Properties predicted by machine learning for materials that may not exist:

LiV$_2$MoS$_6$ (space group Pm, monoclinic)
functional: ML-r2SCAN+D4
formation energy: -1.14 eV/atom